Surrogate-model predictions

β-MoTe$_2$(001) deposited on hexagonal Cd(10$\bar{1}$0); ML-r2SCAN+rVV10; ideal work of separation 0.55 J m⁻²
hexagonal Sr(0001) deposited on cubic YIr$_2$(100); ML-r2SCAN+rVV10; ideal work of separation 2.45 J m⁻²